Machine-learning estimates, not calculations

1. alpha-Al2O3 [R-3c], nearest-neighbour configuration of substitutional Ti on the Al site and the Ag-on-Al substitution: ML-estimated HSE06 binding energy evaluated at the valence band's top -0.31 eV
2. HfO2 [Pca21], Ca_Hf-Be_i pair: surrogate HSE06 Fermi-level-dependent binding energy at the conduction band's bottom -0.2 eV
3. wurtzite ZnO, nearest-neighbour configuration of B on the Zn sublattice and Li on the Zn sublattice: ML-estimated HSE06 neutral-state association energy 3.03 eV
4. 4H-SiC, Si on the C sublattice directly beside the Si monovacancy: ML-HSE06 charge-conserving binding energy for Si_C(0) + v_Si(-2) → Si_C–v_Si(-2) 2.52 eV
5. 2H-AlN, Ge substituting for Al as a nearest neighbour of one P atom in place of a host N atom: estimated HSE06 binding energy (positive if they attract) (Ge_Al(+1) + P_N(+1) → Ge_Al–P_N(+2)) -0.26 eV
6. diamond cubic Si, Ge on Si's site next to Pt on Si's site: estimated HSE06 reaction energy gain for Ge_Si(0) + Pt_Si(+2) → Ge_Si–Pt_Si(+2) 0.01 eV
7. GaN, gallium vacancy next to an interstitial vanadium atom: estimated HSE06 binding energy (neutral defects, positive if bound) 7.29 eV
8. zinc-blende GaAs, first-neighbour pair formed by Cd on the Ga sublattice and substitutional Cu on the Ga site: ML-estimated HSE06 binding energy (positive if they attract) (Cd_Ga(-1) + Cu_Ga(0) → Cd_Ga–Cu_Ga(-1)) 0.07 eV